Surrogate-model predictions

Calculations on rhombohedral RbLaO2(10-14) with a cubic C(110) overlayer with surrogate r2SCAN+rVV10 yield a work of separation of 1 J/m². Calculations on orthorhombic PbZrO3(001) with an orthorhombic FeAl3Si2(001) overlayer with surrogate r2SCAN+rVV10 (remark: this method failed a lab check: work of separation) yield a work of separation of 2.2 J/m². Calculations on hexagonal Hf5Si3(0001) with a hexagonal Nd(0001) overlayer with surrogate r2SCAN+rVV10 yield a work of separation of 2.7 J/m². Calculations on Fm-3m InTe(100) on I4/mmm Pt2Si(100) with surrogate r2SCAN+rVV10 yield a work of separation of 1.4 J/m². Calculations on Fm-3m YSb(100) on P42/nmc ZrO2(101) with surrogate r2SCAN+rVV10 (remark: this method failed a lab check: work of separation) yield a work of separation of 0.9 J/m². Calculations on I4/mmm In(101) on P42/mbc SeO2(100) with surrogate r2SCAN+rVV10 (remark: this method failed a lab check: work of separation) yield a work of separation of 0.5 J/m². With surrogate r2SCAN+rVV10, we obtain for trigonal Ba5Nb4O15(0001) with a cubic ThRh3(111) overlayer (remark: this method failed a lab check: work of separation) a work of separation of 1.5 J/m². With surrogate r2SCAN+rVV10, we obtain for tetragonal Ag2BaGeS4(001) with a tetragonal TiAlN2(001) [rock salt (100)] overlayer (remark: this method failed a lab check: work of separation) a work of separation of 1.1 J/m². With surrogate r2SCAN+rVV10, we obtain for orthorhombic CuSe2(101) with a tetragonal MnGa(001) overlayer a work of separation of 3 J/m². With surrogate r2SCAN+rVV10, we obtain for cubic BaZrO3(100) with an orthorhombic PdGe(011) overlayer (remark: this method failed a lab check: work of separation) a work of separation of 1 J/m². With surrogate r2SCAN+rVV10, we obtain for hexagonal Lu(0001) with a tetragonal W5Si3(110) overlayer a work of separation of 3.8 J/m². With surrogate r2SCAN+rVV10, we obtain for cubic BaNbO3(100) with a tetragonal MoB(001) overlayer a work of separation of 2.2 J/m². With surrogate r2SCAN+rVV10, we obtain for tetragonal IrO2(100) with a hexagonal Hf5Si3(10-10) overlayer a work of separation of 5.9 J/m². Calculations on orthorhombic InS(010) with a cubic NiAl(111) overlayer with surrogate r2SCAN+rVV10 (remark: this method failed a lab check: work of separation) yield a work of separation of 2.1 J/m². With surrogate r2SCAN+rVV10, we obtain for cubic LiAlGe(110) with an orthorhombic Ag2GeS3(010) overlayer a work of separation of 1 J/m². Calculations on tetragonal TaMoN(001) with a cubic NiMnSb(110) overlayer with surrogate r2SCAN+rVV10 yield a work of separation of 1.8 J/m².